Estimates, from a fitted model

For each compound: ML-estimated Debye temperature [kelvin]; ML-estimated enthalpy of formation [eV/atom]; ML-estimated thermal conductivity [W/(m K)]; ML-estimated melting point [K]
GdH5C3O3: 346, -1.08, 2.26, 720
gadolinium osmium silicide GdOs4Si12 (Im-3, cubic): 473, -0.42, 6.8, 1800
Rb2HfS7SnPd3: 202, -0.96, 0.95, 1200
intermetallic Sm2Gd3Ni4: 185, -0.34, 9.8, 1200
Ga2SiO5: 603, -2.61, 6.5, 1800
Sr2Cr3(PO)2: 370, -1.61, 3.56, 1800
Ni0.85Ta1.4P0.6Se4: 221, -0.69, 2.14, 1400
VMnBi3: 138, -0.09, 1.88, 900
intermetallic GdCoAl2: 342, -0.52, 15.1, 1500
Tb2Zn2In3Ni8Pt6: 267, -0.51, 21.2, 1500
FeVTeO6: 358, -1.76, 2.28, 1100
cerium nickel antimonide CeNi3Sb2: 289, -0.61, 15.9, 1500
intermetallic Ga4LuNi: 297, -0.52, 29.2, 1100
Ni2Sr: 250, -0.09, 19.1, 1200
LaSbO: 253, -2.44, 9.2, 1800
aluminum copper selenide Al5CuSe8: 271, -1.00, 2.40, 1500
intermetallic YCuBi2: 174, -0.53, 26.1, 1200
TiMn: 434, -0.27, 23.3, 1700
PrSc3Ti2Cd3Ga4: 312, -0.52, 4.96, 1400
LuNi0.68Si3.08Ge0.05: 468, -0.57, 21.9, 1600
LaFePO0.97F0.03: 362, -2.13, 3.76, 1800
HfSnO4: 498, -2.93, 12.9, 2400
NaFeVSiO6 (C2/c, monoclinic): 579, -2.48, 3.95, 1500
Li2BRh3: 341, -0.34, 37.5, 1400
Pr0.3Dy0.7CdPd: 204, -0.69, 15.8, 1300
intermetallic YbPdAl2: 282, -0.77, 24.2, 1400
intermetallic HfNi2Pd: 365, -0.65, 29.4, 1800
titanium tungsten boride Ti0.92W0.08B2: 1097, -1.04, 81, 3400
LaPdB4Si2: 569, -0.52, 21.4, 1900
intermetallic YbFe3Ni2: 323, -0.16, 23.4, 1400
cadmium titanium antimonide CdTi3Sb (Pm-3m, cubic): 308, -0.39, 4.24, 1600
Li3Mg6Cd12P13: 314, -0.51, 2.40, 1200